Learned estimates of DFT results:

Mo3Ni3V6Ti (No. 166); ML-r²SCAN; density of states at the Fermi energy 0.81 per eV per atom
PdNi3Ca2Si4 (No. 115); ML-r²SCAN; density of states at the Fermi energy 0.467 per eV per atom
Al2InCu7 (No. 139); ML-r²SCAN; density of states at the Fermi energy 0.292 per eV per atom
Rh5CoY6 (No. 65); ML-r²SCAN; density of states at the Fermi energy 0.342 per eV per atom
PtPd9P2 (P4/mmm); ML-r²SCAN; density of states at the Fermi energy 0.673 per eV per atom
Sn3S2Se (No. 15); ML-r²SCAN+rVV10; density of states at the Fermi energy 0.0085 per eV per atom
Sn2Tm2MgEu (No. 164); ML-r²SCAN; density of states at the Fermi energy 0.398 per eV per atom
Ni3Ga3Cr6Te13Se (No. 47); ML-r²SCAN; density of states at the Fermi energy 0.239 per eV per atom
Zn6As2Os5Pt2Au3 (No. 2); ML-r²SCAN; density of states at the Fermi energy 0.371 per eV per atom
Hf2LaCa3 (No. 12); ML-r²SCAN; density of states at the Fermi energy 0.95 per eV per atom
CrSnCaTe3 (No. 11); ML-r²SCAN+rVV10; density of states at the Fermi energy 0.285 per eV per atom
Pd2Zn4Mg9 (No. 25); ML-r²SCAN; density of states at the Fermi energy 0.295 per eV per atom
Ni2HfAu6 (C2/m); ML-r²SCAN; density of states at the Fermi energy 0.420 per eV per atom
Fe2YZn3O8 (No. 164); ML-r²SCAN+U; density of states at the Fermi energy 0.320 per eV per atom
AuAgHf4N2 (No. 38); ML-r²SCAN; density of states at the Fermi energy 0.273 per eV per atom
CrCs2Te4 (No. 139); ML-r²SCAN+rVV10; density of states at the Fermi energy 0.328 per eV per atom